ReGa<sub>3</sub>Al<sub>6</sub>C<sub>4</sub>N<sub>2</sub>O<sub>2</sub> (No. 8) (temp. 300 K) was studied in ML-r2SCAN, where its monoisotopic lattice thermal conductivity equals 31.4 W/(m K).